All results below come from a machine-learned surrogate that estimates what the named method would give; none is a calculation or measurement. Some random noise has been added.

In the case of the Cu_{Zn}-Si_{Zn} complex in zincblende ZnS, the binding energy (positive if they attract) (between neutral defects) from estimated HSE06 is 3.9 eV.
System: substitutional Zr on the W site adjacent to Sn occupying one W site in ML WSe2; functional: estimated HSE06; association energy (energy released on pairing, with all species neutral): about 1.33 eV.
In the case of the nearest-neighbour pair of one Cr atom adsorbed on the sheet and an added Zr atom on top of the layer in ML MoSe2, the pairing energy (isolated neutral defects minus neutral pair, positive if bound) from estimated HSE06 is 0.4 eV.
For the pairing energy (neutral defects, isolated defects minus complex) for a defect pair of carbon substituting for arsenic and a lithium interstitial defect (C_{As}–Li_{i}) in B3 AlAs, the estimated HSE06 value is 1.76 eV.
The table lists the estimated HSE06 binding energy (energy released on pairing) for neutral pair from neutral constituents for Ca_W–Ag_i in 2H-tungsten disulfide as 1.85 eV.
We report the estimated HSE06 binding energy of the complex (neutral defects, energy cost of separating the pair) for Bi on S's site next to interstitial Au in 2H-WS2 (P63/mmc) as 0.0 eV.
The table lists the estimated HSE06 neutral complex binding energy for the nearest-neighbour pair of an adsorbed Cr atom and an extra Pd atom on the monolayer in ML WS2 as about 1.9 eV.
The table lists the estimated HSE06 binding energy (neutral pair from neutral constituents, positive = bound) for a defect pair of Bi at the O position and Sb at the N position (Bi<sub>O</sub>–Sb<sub>N</sub>) in sinoite (Si<sub>2</sub>N<sub>2</sub>O) as 0.4 eV.
Based on estimated HSE06, the association energy for neutral pair from neutral constituents (positive if bound) for molybdenum in an interstitial position adjacent to indium on the aluminum site in θ-Al2O3 (C2/m) is estimated at 1.2 eV.
The entry for a S–Hf defect pair (S_C–Hf_i) in zinc-blende carborundum records the estimated HSE06 binding energy of the complex for neutral pair from neutral constituents (energy released on pairing) as 0.1 eV.
The short answer is that the estimated HSE06 neutral-state binding energy for the Te_S substitutional defect with a single Se atom replacing S as its nearest neighbour in ML MoS2 is 0.7 eV.
